Estimated by a model fitted to DFT

With ML-estimated r²SCAN, we obtain for C diffusing interstitially in rutile GeO2 (P42/mnm) (charge state +4) a migration barrier of 1.48 eV.